Surrogate-model predictions

| crystal | theory | remark | ideal work of separation [J/m²] |
|---|---|---|---|
| P63/mmc Hf2S(10-12) on P43212 Y2Ge2O7(001) | ML-estimated r²SCAN+rVV10 | this method failed a lab check: work of separation | 2.21 |
| cubic SrHg(100)/GaSe(0001) [P$\bar{6}$m2] | ML-estimated r²SCAN+rVV10 | this method failed a lab check: work of separation | 0.77 |
| tetragonal MnPt(110)/tetragonal ZrAl$_3$(101) | ML-estimated r²SCAN+rVV10 | - | 3.6 |
| cubic ZrC(100)/monoclinic Y$_2$Si$_2$O$_7$(110) | ML-estimated r²SCAN+rVV10 | this method failed a lab check: work of separation | 1.49 |